These notes report only estimates from a machine-learned model of what the named methods would give, not calculations or measurements. Some random noise has been added.

The ML-predicted HSE06 binding energy (cost of moving the two defects far apart, all species neutral) for the nearest-neighbour configuration of Mo occupying one Al site and S substituting for As in zinc-blende AlAs is about 0.83 eV.
Going by ML-predicted r2SCAN, the bulk-to-interface transfer energy (dopant energy at the best interface site minus that in the semiconductor) for the S-on-Si substitution at the ZrMo2/Si(001) interface (remark: an idealized interface) should be -3.2 eV.
For Cl at an interstitial site trapped by a vacancy whose nearest neighbours include two Sb in Ge (Fd-3m), the interstitial detachment energy (cost of moving the added interstitial far from the cluster, all species neutral) expected from ML-predicted HSE06 is 2.54 eV.
Density functional theory with ML-predicted r2SCAN puts the work of separation after relaxation for a film of Mg(0001) on rock salt-type ZrC(001) with S at a dose of 1.2e15 cm^-2 at the interface (remark: not checked against measurements) at 0.4 J/m².
For B substituting for Mg and vanadium on the Mg sublattice in adjacent positions in the MgO (Fm-3m) lattice (remark: all defects neutral), ML-predicted HSE06 gives the pairwise binding energy as about 1.1 eV.
The predicted relaxed film-substrate work of separation for Au(001) in contact with scheelite-type HfGeO4(001) across an interface containing Ti impurities at 7.7e14 cm⁻² (remark: this method failed a lab check: a work of adhesion's change between two substrates), using ML-predicted r2SCAN+rVV10, is 2.6 J/m².
The relaxed film-substrate work of separation for cubic perovskite-type KTaO3(110) covered first with 1.3e15 Cl atoms per square centimetre and then with Pd(111) (remark: not checked against measurements), according to ML-predicted r2SCAN, is 0.55 J/m2.
The ML-predicted HSE06 data give the complex binding energy (sum of the two neutral formation energies minus that of the neutral pair) for the C interstitial and interstitial Li side by side in θ-Al2O3 as 2.7 eV.
Using ML-predicted HSE06, we find that the pair dissociation energy (energy needed to split the neutral pair into isolated neutral defects) for interstitial B and a single Cl interstitial in adjacent positions in the silicon lattice is 1.2 eV.
For Ag(111) on MoB(112) (α-MoB structure) with 6.9e14 N atoms per square centimetre between them (remark: this method has passed no lab check, and failed one on pairs that react), ML-predicted r2SCAN+rVV10 gives the work of separation (relaxed, with the impurity staying on whichever surface gives the lower energy) as about 1.2 J/m².
If you need the best-site segregation energy (interface minus semiconductor interior) for alpha-FeSi2 on Si(001) with a single Te atom replacing Si at the interface (remark: an idealized interface), ML-predicted r2SCAN gives -2.0 eV.
